Surrogate-model predictions

At the ML-predicted HSE06 level, the 1NN complex of the K_i defect with F at an interstitial site in anatase TiO2 in I41/amd shows a binding energy with the Fermi level at mid-gap of 0.34 eV.

According to estimated HSE06, the Ag_B-Ti_B complex in bulk hexagonal BN has a stabilization energy of the pair in Ag_B(0) + Ti_B(+1) → Ag_B–Ti_B(+1) of 1.22 eV.

According to estimated HSE06, a single K interstitial and O occupying one S site side by side in zinc-blende ZnS has an energy gain upon O_S(0) + K_i(+1) → O_S–K_i(+1) of 0.37 eV.

According to surrogate HSE06, the 1NN complex of a vacant Mg site with substitutional Y on the Mg site in rock-salt MgO has a charge-conserving binding energy for Y_Mg(+1) + v_Mg(-2) → Y_Mg–v_Mg(-1) of 1.12 eV.